Rough figures, taken from calculations and perturbed at random

According to approximate HSE06, Hf occupying one Al site immediately neighbouring one C atom in place of a host N atom in wurtzite AlN in P63mc has a transition level above valence band (0/-1) of 5.22 eV. According to approximate HSE06, a single Cl atom replacing C and the Sc_Si substitutional defect on neighbouring sites in 4H-SiC in P63mc has a transition level for 0/-1 relative to the VBM of 2.85 eV. According to approximate HSE06, a vacant O site and Y on the Hf sublattice side by side in ferroelectric orthorhombic HfO2 has an energy of the +1/0 transition above the valence band top of 3.44 eV. According to approximate HSE06, the Y_Zr substitutional defect adjacent to the C_O substitutional defect in Hf0.5Zr0.5O2 in hafnia's polar orthorhombic form, with Hf and Zr in alternate (001) planes has a -1/-2 level relative to the VBM of 3.16 eV.